{"formula": "PtSi2F12", "sg": "C2/c", "xc": "ML-DFT-r2SCAN", "longitudinal speed of sound [km s⁻¹]": 3.3}
{"formula": "Na6MgVZn3Co3F23", "sg": "P21/c", "xc": "ML-r2SCAN+U", "longitudinal speed of sound [km s⁻¹]": 5.6}
{"formula": "CrPd2Te6", "sg": "P-1", "xc": "ML-r2SCAN+rVV10", "longitudinal speed of sound [km s⁻¹]": 2.8}
{"formula": "Mg3Pd2In", "sg": "P4/mmm", "xc": "ML-DFT-r2SCAN", "longitudinal speed of sound [km s⁻¹]": 4.2}
{"formula": "ZrCuRh", "sg": "Pnma", "xc": "ML-DFT-r2SCAN", "longitudinal speed of sound [km s⁻¹]": 4.9}
{"formula": "MnAl7Ge4Pt8", "sg": "I4/m", "xc": "ML-DFT-r2SCAN", "longitudinal speed of sound [km s⁻¹]": 4.4}
{"formula": "Ca2MnSn2", "sg": "C2/m", "xc": "ML-DFT-r2SCAN", "longitudinal speed of sound [km s⁻¹]": 4.4}
{"formula": "La14Au2Se15S11", "sg": "P63/mcm", "xc": "ML-DFT-r2SCAN", "longitudinal speed of sound [km s⁻¹]": 4.3}
{"formula": "La5Pt2Sn", "sg": "I4/mcm", "xc": "ML-DFT-r2SCAN", "longitudinal speed of sound [km s⁻¹]": 3.0}
{"formula": "BiCuCr2O8", "sg": "I-4m2", "xc": "ML-r2SCAN+U", "longitudinal speed of sound [km s⁻¹]": 5.1}
{"formula": "YCdRh2Ge2", "sg": "P-3m1", "xc": "ML-DFT-r2SCAN", "longitudinal speed of sound [km s⁻¹]": 4.6}
{"formula": "K2ZrAg2Ge2Te3Se4", "sg": "Cm", "xc": "ML-DFT-r2SCAN", "longitudinal speed of sound [km s⁻¹]": 2.8}
{"formula": "PdZn", "sg": "Pmma", "xc": "ML-DFT-r2SCAN", "longitudinal speed of sound [km s⁻¹]": 4.7}
{"formula": "CsGaSnS4", "sg": "P2/c", "xc": "ML-r2SCAN+rVV10", "longitudinal speed of sound [km s⁻¹]": 2.9}
{"formula": "PrCuCr", "sg": "P-62m", "xc": "ML-DFT-r2SCAN", "longitudinal speed of sound [km s⁻¹]": 3.9}
{"formula": "Ti2TaAsSi2", "sg": "Immm", "xc": "ML-DFT-r2SCAN", "longitudinal speed of sound [km s⁻¹]": 6.4}
{"formula": "Al4BCP", "sg": "Imma", "xc": "ML-DFT-r2SCAN", "longitudinal speed of sound [km s⁻¹]": 9.5}
{"formula": "Sc6RhBi2", "sg": "I4/mmm", "xc": "ML-DFT-r2SCAN", "longitudinal speed of sound [km s⁻¹]": 4.3}
{"formula": "OsIr4Zn2Sn", "sg": "P4/mmm", "xc": "ML-DFT-r2SCAN", "longitudinal speed of sound [km s⁻¹]": 4.7}
{"formula": "SrAgSi2O6", "sg": "C2/c", "xc": "ML-DFT-r2SCAN", "longitudinal speed of sound [km s⁻¹]": 5.7}
{"formula": "NiAg2Pt", "sg": "P4mm", "xc": "ML-DFT-r2SCAN", "longitudinal speed of sound [km s⁻¹]": 4.1}
{"formula": "Zn3Mg2Ag4", "sg": "P-3m1", "xc": "ML-DFT-r2SCAN", "longitudinal speed of sound [km s⁻¹]": 4.0}
{"formula": "WTiTe2S2", "sg": "P-6m2", "xc": "ML-r2SCAN+rVV10", "longitudinal speed of sound [km s⁻¹]": 3.4}
{"formula": "Zn5Al3", "sg": "Cmmm", "xc": "ML-DFT-r2SCAN", "longitudinal speed of sound [km s⁻¹]": 4.7}
{"formula": "MnHfAl2", "sg": "Amm2", "xc": "ML-DFT-r2SCAN", "longitudinal speed of sound [km s⁻¹]": 5.3}
{"formula": "Sr3Ho2Mn2Ag4Ge8", "sg": "P3m1", "xc": "ML-DFT-r2SCAN", "longitudinal speed of sound [km s⁻¹]": 4.1}
{"formula": "Cu2AuGaTe4", "sg": "I-42m", "xc": "ML-r2SCAN+rVV10", "longitudinal speed of sound [km s⁻¹]": 3.3}
{"formula": "MnGaSe3", "sg": "Cmc21", "xc": "ML-r2SCAN+rVV10", "longitudinal speed of sound [km s⁻¹]": 3.4}
{"formula": "K4HgAs2", "sg": "R-3m", "xc": "ML-r2SCAN+rVV10", "longitudinal speed of sound [km s⁻¹]": 2.9}
{"formula": "Sr2Ca4Ta3In3N12", "sg": "I-42m", "xc": "ML-DFT-r2SCAN", "longitudinal speed of sound [km s⁻¹]": 5.1}
{"formula": "Cs3Bi2Cu3O6", "sg": "I4/m", "xc": "ML-r2SCAN+rVV10", "longitudinal speed of sound [km s⁻¹]": 2.6}
{"formula": "Cr4CuGa3", "sg": "P4/mmm", "xc": "ML-DFT-r2SCAN", "longitudinal speed of sound [km s⁻¹]": 5.1}